- Ni₃Si(110) [Pm3̄m] on BaTiF₆(101̄0) [R3̄m]: ML-r²SCAN+rVV10 (remark: this method failed a lab check) W_sep 0.72 J/m²